# Machine-learning estimates for known or invented materials (not calculations)

Calculations on a fluorine-for-sulfur substitution in orthorhombic ordered MgTe₀.₇₅S₀.₂₅ (No. 31) with ML-DD-RSH-CAM (remark: further charges may be stable) yield an acceptor level (0/-) above E_v of 2.88 eV.

With ML-r2SCAN+rVV10, we obtain for Rh(111) on PdSi(011) (MnP structure) (remark: this method failed a lab check) a separation work of 4.06 J m⁻².

With ML-DFT-r2SCAN, we obtain for orthorhombic YTcNi₄ (No. 65) a bulk modulus K of 178 GPa.

With ML-DFT-r2SCAN, we obtain for monoclinic Ba₈Rh₃Mg₂ (No. 12) an E_form of -0.16 eV/atom.

With ML-r2SCAN+rVV10, we obtain for amorphous Co62Zn38 oxide (remark: a learned potential made the glass) an E_form of -1.58 eV/atom.

With ML-DFT-r2SCAN, we obtain for a (001)-oriented surface of orthorhombic Lu₃Ni₂Ge₃ (No. 63) a WF of 3.36 eV.

With ML-DFT-r2SCAN, we obtain for La2In3Ge (Cm) an estimated E_gap of 0.00 eV.

Calculations on a (100)-oriented surface of orthorhombic Y₈Bi₇Te₉ (No. 35) with ML-r2SCAN+rVV10 yield a WF of 4.31 eV.

With ML-HSE06+SOC, we obtain for a gallium arsenide/gallium phosphide heterostructure grown on GaAs(001) (remark: this method failed a lab check) a ΔE_c (GaP relative to GaAs) of 0.02 eV.

Calculations on cubic LaSb₃O₄ (No. 221) with ML-DFT-HSE06 yield an estimated E_gap of 0.00 eV.

With ML-DFT-r2SCAN, we obtain for a (101̄4)-oriented surface of rhombohedral CaAgCl₃ (No. 148) an E_surf of 0.24 J m⁻².

With ML-DFT-r2SCAN, we obtain for monoclinic CaMgTaN₃ (No. 11) an E_form of -1.34 eV/atom.

With ML-r2SCAN with HSE06 band edges, we obtain for Ti vacancy in Sr5Zr4TiO15 (Cm) (in the growth that favours it most) (remark: further charges may be stable) a defect formation enthalpy with the Fermi energy at midgap of 3.25 eV.

With ML-DFT-r2SCAN, we obtain for monoclinic PdCuTl₂ (No. 4) a plasma energy ħω_p of 4.09 eV.

Calculations on amorphous HfO₂–Nb₂O₅–SrO–ZrO₂ (60.6 mol% HfO₂, 21.2 mol% Nb₂O₅, 15.8 mol% SrO, 2.4 mol% ZrO₂) with ML-r2SCAN+rVV10 (remark: a learned potential made the glass) yield an elastic modulus of 104 GPa.

Calculations on amorphous La₂O₃–Ta₂O₅–Ga₂O₃ (47 mol% La₂O₃, 40 mol% Ta₂O₅, 13 mol% Ga₂O₃) with ML-DFT-HSE06 (remark: a learned potential made the glass) yield an estimated E_g including tail states of 5.03 eV.

With ML-r2SCAN+rVV10, we obtain for P63/mmc Ta2GaC(0001) on R-3m Ba3Nb2O8(0001) (remark: this method failed a lab check) an ideal work of separation (W_sep) of 0.92 J m⁻².

With ML-r2SCAN with HSE06 band edges, we obtain for a vanadium-for-palladium substitution in orthorhombic Sr₂ZnPdO₅ (No. 36) (remark: further charges may be stable) an acceptor level (0/-) above E_v of 1.91 eV.

Calculations on scandium trialuminide (111) deposited on molybdenum diboride (101̄4) with ML-r2SCAN+rVV10 (remark: this method failed a lab check) yield a separation work of 3.00 J m⁻².

With ML-r2SCAN+rVV10 with HSE06 band edges, we obtain for trigonal CaZn₂P₂(0001)/hexagonal tungsten disulfide (0001) a ΔE_v (CaZn₂P₂ relative to WS₂) of 0.78 eV.

With ML-RPBE, we obtain for a (001)-oriented surface of orthorhombic Ge₃SeS₂ (No. 62) a ΔE_N (RPBE) of 1.72 eV.

Calculations on Hf3Cd3Ga6Si3N16 (P-1) with ML-DFT-r2SCAN yield an ion-clamped dielectric constant (r²SCAN) of 5.64.

Calculations on amorphous Si23Ge15Se62 with ML-r2SCAN+rVV10 (remark: a learned potential made the glass) yield a mass density (ρ) of 3.66 g/cc.

With ML-DFT-r2SCAN, we obtain for PbTi9O20 (C2/m) a bulk modulus K of 196 GPa.